Values estimated by a neural network for real and hypothetical materials (not first-principles results).

Crystal; Space group; System; Theory; Remark; Result
aluminum antimonide/In0.1875Al0.8125As0.75Sb0.25 interface (substrate: InAs(001)); -; -; ML-HSE06+SOC; this method failed a lab check; hole barrier from AlSb into In0.1875Al0.8125As0.75Sb0.25 0.2 eV
Zn2InAsTe2; P3m1; -; ML-r2SCAN and r2SCAN+rVV10; -; static dielectric constant 12
Y2MnTcO6; P2_1/c; -; ML-r2SCAN+U; -; modulus of rigidity (G) 70 GPa
Li2POF5(110) surface; Imm2; from the bulk band edges; ML-DFT-r2SCAN; -; IP 8.5 eV
amorphous In54Zn36Ge10 oxide; -; -; ML-DFT-r2SCAN; a learned potential made the glass; static dielectric constant ε0 14
1L-Bi2Te3 on an AuIn2(111) electrode; -; -; ML-r2SCAN+rVV10 with HSE06 band edges; this method failed a lab check; electron Schottky barrier -0.7 eV
Al0.5625Ga0.4375As0.4375P0.5625/GaAs1−xPx (x = 0.375) interface (substrate: GaP(001)); -; -; ML-HSE06+SOC; this method failed a lab check; electron barrier from Al0.5625Ga0.4375As0.4375P0.5625 into GaAs0.625P0.375 0.3 eV
BaNiPtGa5; Imm2; -; ML-DFT-r2SCAN; -; enthalpy of formation -0.6 eV/atom